Compound & Space group & Theory & Total infrared intensity [km/mol] \\
\hline
monoclinic In$_{5}$KS$_{8}$ & No. 12 & ML-r2SCAN & 5943 \\
orthorhombic ScAg$_{5}$S$_{4}$ & No. 36 & ML-r2SCAN & 2559 \\
orthorhombic Y$_{2}$BiOF$_{7}$ & No. 44 & ML-r2SCAN & 4769 \\
monoclinic NbTbLi$_{2}$PoO$_{7}$ & No. 8 & ML-r2SCAN & 12730 \\
monoclinic VSeF$_{3}$ & No. 14 & ML-r2SCAN+U and HSE06 & 1884 \\
rhombohedral GdCsTe$_{2}$ & No. 166 & ML-r2SCAN+rVV10 and r2SCAN & 602 \\
monoclinic BiSe$_{2}$ & No. 12 & ML-r2SCAN+rVV10 and r2SCAN & 1094 \\
orthorhombic AlSi$_{3}$C$_{3}$N & No. 31 & ML-r2SCAN & 10368 \\
tetragonal LuScAs$_{2}$O$_{8}$ & No. 119 & ML-r2SCAN & 8990 \\
anti-bixbyite Mg$_{3}$P$_{2}$ & - & ML-r2SCAN & 2771 \\
rhombohedral MnHf$_{4}$P$_{6}$O$_{24}$ & No. 148 & ML-r2SCAN+U and HSE06 & 35312 \\
monoclinic VHfO$_{4}$F & No. 12 & ML-r2SCAN & 7844 \\